According to ML-r²SCAN+rVV10, glassy Hf₁₃.₉Al₁₃.₆La₆.₂Si₂.₉O₆₃.₄ (remark: a learned potential made the glass) has a Young's modulus of elasticity of 122 GPa. According to ML-DFT-r2SCAN, a neutral Sb vacancy in Y₂Cu₃Sb₅ (space group I4₁/a) (in the antimony-rich limit) has a formation energy E_f of 0.72 eV. At the ML-r²SCAN with hybrid band edges level, amorphous Ho0.6Zr0.4O1.7 on 4H-SiC (remark: a learned potential made the glass; this method failed a lab check; 4f levels left out) shows a conduction band offset (insulator relative to the semiconductor) of 0.23 eV. At the ML model of the study of adsorption in HSE06+D4 (starting from r²SCAN's structures) level, the (01-12) surface of Th3TiB2 (space group P-3m1) shows a N* adsorption energy ΔE_ads (hybrid DFT, HSE06+D4) of -3.03 eV. According to ML-r²SCAN+rVV10, quasi-harmonic to first order, Mg₃CdS₄ (space group P2/m) has a mean linear thermal expansion coefficient at room temperature from r2SCAN of 15.0 ppm/K. According to ML-DFT-HSE06, Bi₃HfO₅N (space group Cmc2₁) has an estimated VBM–CBM gap of 2.62 eV. According to ML-r²SCAN+U+rVV10, Tl₃CaMn₂Cl₉ (space group P2₁2₁2₁) has an electron band mass of 2.20 m_e. At the ML-r²SCAN+rVV10 level, glassy SnGeSe (atomic ratio Sn:Ge:Se = 18:24:58) (remark: a learned potential made the glass) shows a Young's modulus of elasticity of 22.6 GPa. At the ML-r²SCAN with HSE06 band edges level, F on O's site in CdIn2O4 (space group Fd-3m) (remark: further charges may be stable) shows a (0/−1) acceptor level above the valence band of 3.00 eV. According to ML-DFT-HSE06, Na₂ZnCdF₆ (space group P2₁/c) has an estimated VBM–CBM gap of 5.79 eV. At the ML-r²SCAN+rVV10 with HSE06 band edges level, a δ-NbN(100)/tetragonal HfO₂(100) stack, coincidence cell 3 (remark: this method failed a lab check) shows an n-type Schottky barrier height of 1.86 eV. According to ML-DFT-r2SCAN, the (0001) surface of Pt2As (space group P-62m) has a vacuum work function of 5.03 eV. At the ML-r²SCAN+rVV10 level, bilayer As₂S₃ (remark: this method failed a lab check) shows an interlayer separation energy of 0.261 J m⁻². At the ML-r²SCAN+rVV10 with HSE06 band edges level, the orthorhombic Ca₂Sn(001)/tetragonal AgAlS₂(101) interface shows a valence-band edge of the film above that of the substrate of 2.50 eV. At the ML-r²SCAN with HSE06 band edges level, Al on Zn's site in ZnBeS2 (space group Pna21) (remark: further charges may be stable) shows a (+1/0) donor level above the valence band of 3.98 eV. According to ML-r²SCAN with HSE06 band edges, HfGa2 on AlN(10-10) (remark: this method failed a lab check) has an n-type Schottky barrier height of 2.40 eV. At the ML-DFT-r2SCAN level, K₂SnF₆ (space group C2/c) shows a G of 15.6 GPa. According to ML-DD-RSH-CAM, In replacing Li in LiCaAs (space group P6̄m2) (remark: further charges may be stable) has a (+1/0) donor level above the valence band of 1.14 eV. According to ML-DFT-r2SCAN, CePd₂P₅ (space group Fd3̄m) has a G of 52 GPa. At the ML model of a learned potential level, glassy La₂₇Si₆.₉Al₃.₁Y₁.₅O₆₁.₄ shows a ρ_mass of 5.40 g/cm^3. At the ML-DFT-r2SCAN level, Be2As2O7 (space group Cmmm) shows a static ε_r of 12.0. According to ML-r²SCAN+rVV10, the RuO₂(110)/single-layer PbI₂ contact has an ideal work of separation (unrelaxed) of 0.29 J m⁻². According to ML-r²SCAN+rVV10, glassy Sn₁₃.₈Ga₁₁.₆Si₉.₉O₆₄.₇ (remark: a learned potential made the glass) has a Young's modulus of elasticity of 99 GPa. According to ML-r²SCAN+rVV10, Ba₃Mg₃Sn₂S₃O₇ (space group I4/mmm) has a bulk modulus B_0 of 94 GPa. According to ML-r²SCAN+rVV10, bilayer TiNBr (remark: this method failed a lab check) has an interlayer separation energy of 0.245 J m⁻². According to ML-DFT-r2SCAN, SmBiO4 (space group P21/c) has a high-frequency dielectric constant ε_∞ (r2SCAN) of 5.34. At the ML-r²SCAN+rVV10 with HSE06 band edges level, the Ru(0001)/YAlO₃(001) (orthorhombic perovskite type) interface shows an n-type Schottky barrier height of 3.54 eV. According to ML-DFT-HSE06, Te replacing Tm in TmAgSe₂ (space group P2₁2₁2₁) (remark: further charges may be stable; 4f levels left out) has a (0/−1) acceptor level above the valence band of 0.77 eV. At the ML-r²SCAN+rVV10 level, W3Mg2 (space group I4/mmm) shows an estimated VBM–CBM gap of 0.00 eV. According to ML-DFT-r2SCAN, Li₁₂U₃Nb₂O₂₀ (space group Pnc2) has an estimated VBM–CBM gap of 2.16 eV. At the ML-r²SCAN+rVV10 level, Li₃Sr₂Bi (space group R3̄m) shows an estimated VBM–CBM gap of 0.00 eV. According to ML-r²SCAN+rVV10 on a learned potential's paths, V_Ga migration in In₇GaAsP₇ (space group I4̄2d) (ion charge: 3, path: the easiest) has a diffusion barrier of 2.37 eV.